* amorphous Ge36Sb38S26: ML-r2SCAN with HSE06's shift (remark: a learned potential made the glass; this method failed a lab check) predicted Tauc band gap 0.3 eV
* 86.8SiO<sub>2</sub>-9.9K<sub>2</sub>O-3.3GeO<sub>2</sub> glass (mol%): ML-r2SCAN with HSE06's shift (remark: a learned potential made the glass; this method failed a lab check) predicted Tauc band gap 6.3 eV
* Si<sub>0.91</sub>Ga<sub>0.09</sub>O<sub>0.483</sub>N<sub>0.981</sub> glass: ML-r2SCAN with HSE06's shift (remark: a learned potential made the glass; this method failed a lab check) predicted Tauc band gap 4.6 eV
* 63.9SiO<sub>2</sub>-23.1Na<sub>2</sub>O-12.9P<sub>2</sub>O<sub>5</sub> glass (mol%): ML-r2SCAN with HSE06's shift (remark: a learned potential made the glass; this method failed a lab check) predicted Tauc band gap 6.4 eV
* 71TiO<sub>2</sub>-29HfO<sub>2</sub> glass (mol%): ML-r2SCAN with HSE06's shift (remark: a learned potential made the glass; this method failed a lab check) predicted Tauc band gap 4.1 eV
* Sb<sub>29</sub>As<sub>22</sub>Al<sub>49</sub> glass: ML-r2SCAN with HSE06's shift (remark: a learned potential made the glass; this method failed a lab check) predicted Tauc band gap 1.4 eV
* 48.1Al<sub>2</sub>O<sub>3</sub>-41.5ZrO<sub>2</sub>-10.4GeO<sub>2</sub> glass (mol%): ML-r2SCAN with HSE06's shift (remark: a learned potential made the glass; this method failed a lab check) predicted Tauc band gap 5.5 eV
* 44.2GeO<sub>2</sub>-37.9SnO<sub>2</sub>-12.6ZrO<sub>2</sub>-5.3Al<sub>2</sub>O<sub>3</sub> glass (mol%): ML-r2SCAN with HSE06's shift (remark: a learned potential made the glass; this method failed a lab check) predicted Tauc band gap 3.5 eV
* Al<sub>0.56</sub>Si<sub>0.26</sub>Hf<sub>0.18</sub>O<sub>1.028</sub>N<sub>0.462</sub> glass: ML-r2SCAN with HSE06's shift (remark: a learned potential made the glass; this method failed a lab check) predicted Tauc band gap 4.5 eV
* Si<sub>0.96</sub>Al<sub>0.04</sub>O<sub>1.391</sub>N<sub>0.392</sub> glass: ML-r2SCAN with HSE06's shift (remark: a learned potential made the glass; this method failed a lab check) predicted Tauc band gap 5.8 eV
* 74.4HfO<sub>2</sub>-11.1Nb<sub>2</sub>O<sub>5</sub>-10SrO-4.4SiO<sub>2</sub> glass (mol%): ML-r2SCAN with HSE06's shift (remark: a learned potential made the glass; this method failed a lab check) predicted Tauc band gap 4.5 eV
* 47.1HfO<sub>2</sub>-23.5SiO<sub>2</sub>-22.5ZrO<sub>2</sub>-7Al<sub>2</sub>O<sub>3</sub> glass (mol%): ML-r2SCAN with HSE06's shift (remark: a learned potential made the glass; this method failed a lab check) predicted Tauc band gap 5.5 eV